- SrNSb (P-6m2): ML-r²SCAN+rVV10 (remark: without LO-TO splitting) ω$_{max}$(Γ) 1010 cm^-1
- trigonal BaMnIrO$_6$ (P$\bar{3}$1c, trigonal): ML-r²SCAN+U (remark: without LO-TO splitting) ω$_{max}$(Γ) 705 cm^-1
- cubic Cs$_2$PoBr$_6$ (Fm$\bar{3}$m, cubic): ML-r²SCAN+rVV10 (remark: without LO-TO splitting) ω$_{max}$(Γ) 180 cm^-1
- orthorhombic Sr$_3$Te$_{11}$ (Immm, orthorhombic): ML-DFT-r2SCAN (remark: without LO-TO splitting) ω$_{max}$(Γ) 164 cm^-1
- trigonal Y$_2$Al$_{10}$SiNi$_5$ (P$\bar{3}$m1, trigonal): ML-DFT-r2SCAN (remark: without LO-TO splitting) ω$_{max}$(Γ) 416 cm^-1
- La3BiSe6 (Pnnm): ML-r²SCAN+rVV10 (remark: without LO-TO splitting) ω$_{max}$(Γ) 219 cm^-1
- monoclinic Zr$_3$TiO$_8$ (C2/c, monoclinic): ML-DFT-r2SCAN (remark: without LO-TO splitting) ω$_{max}$(Γ) 771 cm^-1
- orthorhombic ZnCrVO$_4$ (Imma, orthorhombic): ML-r²SCAN+U (remark: without LO-TO splitting) ω$_{max}$(Γ) 674 cm^-1
- KNa2PO4 (Pmn21): ML-DFT-r2SCAN (remark: without LO-TO splitting) ω$_{max}$(Γ) 1054 cm^-1
- BaAgPCO6 (P-4b2): ML-r²SCANh (remark: without LO-TO splitting) ω$_{max}$(Γ) 1450 cm^-1
- triclinic NaLiTi$_2$H$_2$F$_{12}$ (P1, triclinic): ML-DFT-r2SCAN (remark: without LO-TO splitting) ω$_{max}$(Γ) 3020 cm^-1
- Ag2HgGaCu4 (I-4): ML-r²SCAN+rVV10 (remark: without LO-TO splitting) ω$_{max}$(Γ) 220 cm^-1
- cubic NaSrRhH$_6$ (F$\bar{4}$3m, cubic): ML-DFT-r2SCAN (remark: without LO-TO splitting) ω$_{max}$(Γ) 1950 cm^-1
- (VO)2(N2O4)(OH)2·2H2O (P-1): ML-r²SCAN+U+rVV10 (remark: without LO-TO splitting) ω$_{max}$(Γ) 3759 cm^-1
- orthorhombic Cu$_2$MgHfO$_4$ (Pnnm, orthorhombic): ML-DFT-r2SCAN (remark: without LO-TO splitting) ω$_{max}$(Γ) 775 cm^-1
- Ca9Sb2AsN3 (Pm): ML-r²SCAN+rVV10 (remark: without LO-TO splitting) ω$_{max}$(Γ) 488 cm^-1
- SbP3N6 (P-43m): ML-r²SCAN+rVV10 (remark: without LO-TO splitting) ω$_{max}$(Γ) 1308 cm^-1
- cubic Cu$_3$MoTe$_4$ (P$\bar{4}$3m, cubic): ML-DFT-r2SCAN (remark: without LO-TO splitting) ω$_{max}$(Γ) 248 cm^-1
- monoclinic Sb$_2$Se(VSe$_3$) (P2$_1$/c, monoclinic): ML-r²SCAN+U (remark: without LO-TO splitting) ω$_{max}$(Γ) 265 cm^-1
- Y4TaCu3C6O22 (I-4): ML-DFT-r2SCAN (remark: without LO-TO splitting) ω$_{max}$(Γ) 1462 cm^-1
- monoclinic Co$_2$VSe$_4$ (C2/m, monoclinic): ML-r²SCAN+rVV10 (remark: without LO-TO splitting) ω$_{max}$(Γ) 276 cm^-1
- Ti3Te4 (R-3m): ML-r²SCAN+rVV10 (remark: without LO-TO splitting) ω$_{max}$(Γ) 258 cm^-1
- orthorhombic MgCa$_2$S$_3$ (Cmc2$_1$, orthorhombic): ML-r²SCANh (remark: without LO-TO splitting) ω$_{max}$(Γ) 356 cm^-1
- orthorhombic Li$_2$SeO$_3$ (P222$_1$, orthorhombic): ML-r²SCAN+rVV10 (remark: without LO-TO splitting) ω$_{max}$(Γ) 854 cm^-1